1. orthorhombic SrGa<sub>2</sub>O<sub>4</sub> [No. 40], silicon-for-gallium substitution (Si<sub>Ga</sub>): ML-r2SCAN with HSE06 band edges (remark: further charges may be stable) ε(+1/0) − E<sub>v</sub> 4.7 eV
2. tetragonal Li<sub>2</sub>BeSiO<sub>4</sub> [No. 82], arsenic-for-silicon substitution (As<sub>Si</sub>): ML-r2SCAN with HSE06 band edges (remark: further charges may be stable) ε(+1/0) − E<sub>v</sub> 5.0 eV